A fitted model's guesses for materials that may not exist (not simulated directly)

Calculations on an isolated Ga solute atom in bismuth (Bi) (space group R3̄m, no. 166) with ML-r²SCAN+rVV10 yield a solution energy referenced to the solute's elemental chemical potential of 0.59 eV.
With ML-r2SCAN, we obtain for Hf₂Ru₃Sn (space group P4/mmm, no. 123) an electrical resistivity at 300 K of 13.1 μΩ-cm.
Calculations on La on Sr's site in SrSe (space group Fm-3m) (in the growth that favours it most) with ML-r²SCAN+rVV10 with HSE06 band edges (remark: further charges may be stable) yield an energy of defect formation with the Fermi level at the gap centre of -0.89 eV.
With ML-r2SCAN, we obtain for La₂Sn₃AuZn₄ (space group R3̄m, no. 166) a predicted energy gap of 0.00 eV.
With ML-r2SCAN, we obtain for Sr₂MnZn₂N₂O₂ (space group P6̄m2, no. 187) an enthalpy of formation of -1.33 eV/atom.
With ML-r2SCAN, we obtain for the (100) surface of ScGeTaN₄ (space group P4₁, no. 76) an IP of 5.13 eV.
Calculations on BaMg₃Se₄ (space group P6₃/mmc, no. 194) with ML-r²SCAN+rVV10 (remark: without LO-TO splitting) yield a top zone-centre optical mode of 313 1/cm.
Calculations on the (100) surface of HfCr₂Si₂C (space group P4/mmm, no. 123) with ML-r2SCAN yield a work function φ of 4.30 eV.
Calculations on Ta3Hf on amorphous HfSiO4 with ML-r2SCAN (remark: a learned potential made the glass; this method failed a lab check) yield an EWF of 4.02 eV.
Calculations on a neutral Mg vacancy in YMgIr2Ga2 (space group P-3m1) (Mg-rich) with ML-r2SCAN yield a formation enthalpy of 1.95 eV.
Calculations on the point defect Fe_O in Cd₂(SO₄)(OH)₂ (space group C2/c, no. 15) (at the allowed chemical potentials that minimize its formation energy) with ML-r²SCAN with HSE06 band edges (remark: further charges may be stable) yield an energy of defect formation with the Fermi level at the gap centre of 2.61 eV.
Calculations on the In₀.₂₅Al₀.₇₅As–Al₀.₁₂₅Ga₀.₈₇₅As heterointerface grown on In₀.₅Ga₀.₅P(001) with ML-HSE06 + SOC (remark: this method failed a lab check) yield a CBO (Al₀.₁₂₅Ga₀.₈₇₅As relative to In₀.₂₅Al₀.₇₅As) of -0.13 eV.
Calculations on β-Al1.5Ga0.5O3/β-Al1.5In0.5O3 on β-Ga2O3(001) with an ML model of a dielectric-dependent hybrid + SOC (remark: this method failed a lab check) yield a VBO (β-Al₁.₅Ga₀.₅O₃ relative to β-Al₁.₅In₀.₅O₃) of -0.04 eV.
Calculations on the (331) surface of TiNi₆Si (space group Fm3̄m, no. 225) with ML-r2SCAN yield a work function φ of 4.48 eV.
Calculations on ordered Hf₀.₅Ti₀.₅ (space group Pm3̄m, no. 221) with an ML model of the bands' velocities (r²SCAN, with PBEsol's spin-orbit correction) yield a plasma energy ħω_p (r2SCAN) of 4.64 eV.
With ML-r2SCAN, we obtain for Ba₃Fe₂Ge₆Pt₉O₂₀ (space group Cm, no. 8) a K_0 of 120 GPa.